Surrogate-model predictions

Within ML-r2SCAN+rVV10, the VRh3(100)/Na2Te(111) interface (remark: this method failed a lab check: work of separation) is found to have an ideal work of separation (W_sep) of 1.01 J/m^2.